Machine-learning estimates, not calculations

- CuAu (110) on a SrTiN2 (001) substrate: surrogate r2SCAN+rVV10 (remark: this method failed a lab check: work of separation) work of separation 1.11 J/m²
- Ru7B3 (10-10) on an IrF3 (10-14) substrate: surrogate r2SCAN+rVV10 (remark: this method failed a lab check: work of separation) work of separation 3.25 J/m²
- FeNi3 (100) on a ZnP2 (001) substrate: surrogate r2SCAN+rVV10 (remark: this method failed a lab check: work of separation) work of separation 2.85 J/m²
- Si (110) on a Si2N2O (100) substrate: surrogate r2SCAN+rVV10 work of separation 3 J/m²
- R-3c LaCuO3(10-14) on Pnma YScO3(001): surrogate r2SCAN+rVV10 (remark: this method failed a lab check: work of separation) work of separation 2.9 J/m²
- Gd2BiO2 (101) on a ZnSe (110) substrate: surrogate r2SCAN+rVV10 (remark: this method failed a lab check: work of separation) work of separation 0.61 J/m²
- Ni (001)/Si-terminated Mo5Si3 (110) (W5Si3 type) interface: surrogate r2SCAN+rVV10 (remark: this method has passed no lab check, and failed one on pairs that react) work of separation 4.57 J/m²
- TmAu (110) on a Sr3As4 (010) substrate: surrogate r2SCAN+rVV10 (remark: this method failed a lab check: work of separation) work of separation 1.41 J/m²
- P42/n Zr3Si(100) on R-3m Ba2NF(10-14): surrogate r2SCAN+rVV10 (remark: this method failed a lab check: work of separation) work of separation 1.86 J/m²
- NbP (101) on a Ti6Ge5 (011) substrate: surrogate r2SCAN+rVV10 work of separation 3.51 J/m²
- HoTl (110) on an AlNbO4 (110) substrate: surrogate r2SCAN+rVV10 (remark: this method failed a lab check: work of separation) work of separation 1.88 J/m²
- Gd2BiO2 (101) on a Ni3N (11-21) substrate: surrogate r2SCAN+rVV10 work of separation 1.68 J/m²
- Ca2Si (100) on a cubic C (111) substrate: surrogate r2SCAN+rVV10 work of separation 1.75 J/m²
- CoSi2 (111) on a PbCl2 (100) substrate: surrogate r2SCAN+rVV10 (remark: this method failed a lab check: work of separation) work of separation 0.47 J/m²
- Fe (110) on a SrIn2O4 (001) substrate: surrogate r2SCAN+rVV10 (remark: this method failed a lab check: work of separation) work of separation 1.81 J/m²
- BaNbO3 (100) on a ScPt (111) substrate: surrogate r2SCAN+rVV10 work of separation 2.31 J/m²